* Ag3 O5 Rb11 in R-3m, no. 166: ML-DFT-r2SCAN (remark: without LO-TO splitting) highest optical phonon frequency at Γ 448 cm^-1
* In3 La1 Te6 in P4/ncc, no. 130: ML-r2SCAN+rVV10 (remark: without LO-TO splitting) highest optical phonon frequency at Γ 195 cm^-1
* Ca2 O5 Y2 in Cmcm, no. 63: ML-r2SCANh (remark: without LO-TO splitting) highest optical phonon frequency at Γ 603 cm^-1
* YTaIr in Imma: ML-DFT-r2SCAN (remark: without LO-TO splitting) highest optical phonon frequency at Γ 218 cm^-1
* Ba1 F2 Mo1 O3 in Pmn2₁, no. 31: ML-DFT-HSE06 (remark: without LO-TO splitting) highest optical phonon frequency at Γ 1003 cm^-1
* Sc3AlZn2Se8 in P63: ML-DFT-r2SCAN (remark: without LO-TO splitting) highest optical phonon frequency at Γ 358 cm^-1
* Br3 I1 Np1 in Cm, no. 8: ML-r2SCAN+rVV10 (remark: without LO-TO splitting) highest optical phonon frequency at Γ 199 cm^-1
* Al4 Gd3 In1 O15 Ti1 Zn1 in C2/m, no. 12: ML-DFT-r2SCAN (remark: without LO-TO splitting) highest optical phonon frequency at Γ 814 cm^-1
* Rh3 Sn4 Ta3 in Pnma, no. 62: ML-DFT-r2SCAN (remark: without LO-TO splitting) highest optical phonon frequency at Γ 248 cm^-1
* Ba2 Na6 Sr1 Te6 in P-3m1, no. 164: ML-r2SCAN+rVV10 (remark: without LO-TO splitting) highest optical phonon frequency at Γ 184 cm^-1
* Na1 O3 Rb2 in R-3, no. 148: ML-DFT-r2SCAN (remark: without LO-TO splitting) highest optical phonon frequency at Γ 828 cm^-1
* K2 O2 Sr1 in I4₁/amd, no. 141: ML-DFT-r2SCAN (remark: without LO-TO splitting) highest optical phonon frequency at Γ 383 cm^-1